Estimates, from a fitted model

Columns: ML-estimated fundamental gap [electron-volts]; ML-estimated Debye temperature [K]; ML-estimated total thermal conductivity [W/m·K]; ML-estimated formation energy [eV per atom]; ML-estimated static dielectric constant ε_s
Rb2NaBiI0.05Br5.95 = 2.49 140 0.34 -1.45 11
Ti0.66V1.34O3 = 0.13 590 6.2 -2.81 17
AgRh0.9Co0.1SnSe4 = 0.62 190 0.8 -0.42 17
InSiSe3 = 1.78 200 1.3 -0.59 14
SbSe3Sm = 0.85 200 0.68 -1.17 35
Sn2SbS1.6Se0.4I3 = 1.55 150 0.47 -0.40 35
MgHfAs2 (#33) = 1.02 300 5.3 -0.90 23
Mn0.15V0.85PO4 (P3121) = 2.12 510 4.4 -2.55 8
K3La0.99Gd0.01P2O8 = 7.59 400 1.8 -2.95 10
Ti0.93Si0.07O2 = 3.30 670 4.7 -3.25 48
Mn3ZnS7 = 1.81 330 2.2 -0.74 14
EuHgGeTe4 = 1.18 140 0.57 -0.66 18
Gd2Y2HgSe4S3 = 1.92 230 1.0 -1.91 17
RbPbAuS3 = 1.69 150 0.63 -0.56 14
MgSeI = 2.67 180 1.2 -1.06 8
Gd2Re3Se6 = 0.83 220 1.6 -1.00 19
AgCeTe2 = 1.10 180 1.0 -1.15 19
CuIn0.9Al0.1Te2 (#122) = 1.07 200 3.1 -0.34 12
Cs2ZnGe0.2Sn0.8S4 = 3.01 170 0.79 -1.13 7.8
ZnS0.97O0.03 (#216) = 3.46 340 11 -1.05 8
In0.04Ga1.96FeS4 = 1.68 290 3.6 -0.85 10
Sm0.3Nd0.7InO3 = 4.01 420 2.6 -2.84 19
Bi0.96Sc0.04SiSe3 = 0.79 190 1.0 -0.46 25
Ga9H16C2N = 3.67 280 2.1 -0.11 9